Approximate values from a learned model (not first-principles results).

According to ML-r2SCAN and r2SCAN+rVV10, MgHgS2 (space group Cm) has a static εr of 11.4. At the ML-r2SCAN+U and HSE06 level, FeTi(PO4)2 (space group P21/m) shows a static εr of 9.3. According to ML-r2SCANh, TiSnO3 (space group C2/c) has a static εr of 42.4. According to ML-r2SCAN, MgZnCl4 (space group I41cd) has a static εr of 4.77. According to ML-HSEsol, Cs4NaSn8TeBr19 (space group P1) has a static εr of 22.7. At the ML-r2SCAN level, IrS2 (iridium disulfide) (space group Pnma) shows a static εr of 17.7. According to ML-r2SCAN+U and HSE06, Tl2Mn(H2V2O7)2·2H2O (space group P-1) has a static εr of 10.1. According to ML-HSEsol, Na2Ga2Cu2GeS7 (space group I-4) has a static εr of 8.5. At the ML-r2SCAN+U and HSE06 level, NdCoB5O10 (space group P21/c) shows a static εr of 8.7. According to ML-r2SCAN, Li3YO3 (space group Cmmm) has a static εr of 13.0. According to ML-r2SCAN, Rb2Li4S3N6 (space group R-3) has a static εr of 7.2. According to ML-r2SCAN, Na6Y2Al2Se3S6 (space group P21/c) has a static εr of 11.8.